Q: What does ML-r2SCAN with HSE06's shift give for a-Ta0.78Y0.11Ba0.11O2.225 (remark: a learned potential made the glass; this method failed a lab check)?
A: The estimated Tauc band gap is 4.78 eV.